These calculated values have been blurred a little, so none is exact.

For ZrSSe on HfSe2, the approximate r2SCAN+rVV10 with HSE06 band edges conduction band discontinuity ΔE$_{c}$ (positive if higher in ZrSSe) is 0.1 eV.
As for ScZn$_{12}$/4H-SiC(000$\bar{1}$) (remark: this method failed its lab check), the hole Schottky barrier with approximate r2SCAN with HSE06 band edges comes out at 0.61 eV.
Here the upper bound for the barrier height of long-range 3-D migration for migration of the In$_{\mathrm{Ti}}$–v$_{\mathrm{Ti}}$ pair in hcp titanium is given by approximate DFT-r2SCAN as 0.79 eV.
When B solute in Ta at 550 K is treated with approximate DFT-r2SCAN, the free energy of grain boundary segregation is -3.09 eV.
Q: What is the approximate DFT-r2SCAN metastable (2+/1+) charge transition level above the VBM for a F dopant on an O site next to a Sb dopant on a Ge site (F$_{\mathrm{O}}$–Sb$_{\mathrm{Ge}}$) in argutite (germanium oxide)? A: about 2.29 eV.
The GB segregation energy at the energetically preferred site that approximate DFT-r2SCAN assigns to B solute in Ni at 500 K is about -1.54 eV.
In the approximate DFT-r2SCAN description of an Al dopant on a Ga site next to Zn on the Ga site (Al$_{\mathrm{Ga}}$–Zn$_{\mathrm{Ga}}$) in InGaZnO$_{4}$ (indium gallium zinc oxide) (P2/m, atomically ordered alloy), the energy of the lowest-lying structure found with net charge -1 and pair distance 4.51 Å, referenced to the closest pair is -0.27 eV.
Entry for Cu_i at the Ge/Si$_{0.25}$Ge$_{0.75}$(001) heterointerface (1.59×10¹⁴ cm⁻²) (remark: another sort of site lies lower; the alloy is an ordered stand-in): approximate DFT-HSE06 energy change on moving the impurity from bulk germanium to the interface = about -0.06 eV.
System: a Mg dopant on a Ga site next to a N dopant on an O site (Mg$_{\mathrm{Ga}}$–N$_{\mathrm{O}}$) in β-gallia (C2/m); functional: approximate DFT-r2SCAN; binding energy (energy cost of separating the pair) for (Mg$_{\mathrm{Ga}}$-N$_{\mathrm{O}}$)$^{3+}$ formed from Mg$_{\mathrm{Ga}}^{1-}$ + N$_{\mathrm{O}}^{4+}$: about 2.02 eV.
For the metastable (3+/2+) charge transition level above the VBM for a C dopant on an O site next to a C dopant on an O site (C$_{\mathrm{O}}$–C$_{\mathrm{O}}$) in sapphire (aluminium oxide) (remark: a level of C_O–C_O may be missing), the approximate DFT-r2SCAN value is about -0.1 eV.
With the approximate HSE06+SOC functional, the electron Schottky barrier shift Δφ$_{Bn}$ for Sb for Si in plane 4 (site 1, with 4 Si as neighbours) at a contact of amorphous Ti0.50Si0.50 on Si, sample 11 works out to about -0.49 eV.
The approximate DFT-r2SCAN result for the upper bound for the barrier height of long-range 3-D migration of P interstitial migration in β-gallia (q=+5) (remark: In r2SCAN a form with the displaced host atom further from the guest, or the host further rearranged, lies up to 0.2 eV below the lowest compact form) is about 3.27 eV.
